Predictions of a model fitted to DFT for possibly hypothetical materials (not first-principles results):

Compound  Space group  Case  Method  Remark  Result
monolayer MoSi2N4 on a VS2 electrode  -  -  ML-r2SCAN+rVV10  -  work of adhesion W_adh for rigid separation 0.32 J/m²
CoSO3  Pnma, No. 62  -  ML-r2SCAN+U+rVV10  -  rigidity modulus 52 GPa
Y3MnErS7  P63, No. 173  at 300 kelvin  ML-r²SCAN  -  monoisotopic lattice thermal conductivity 1.43 W/m·K
pyroxene CaNiGe2O6  -  -  ML-r2SCAN+U+rVV10  -  bulk elastic modulus 121 GPa
(10-12) MgTiGa2B3 surface  P-3m1, No. 164  -  ML-r²SCAN  -  electron work function 4.10 eV
(101) ordered Al0.25Ga0.75BN2 surface  Fmmm, No. 69  from the bulk band edges  ML-HSE  -  valence band maximum below the vacuum level 6.50 eV
LaSeI  Pbca, No. 61  -  ML-r²SCAN  -  rigidity modulus 17.2 GPa
monolayer TiS3 on a ZrSiS electrode  -  -  ML-r2SCAN+rVV10 with HSE06 band edges  this method failed a lab check  electron barrier height 0.33 eV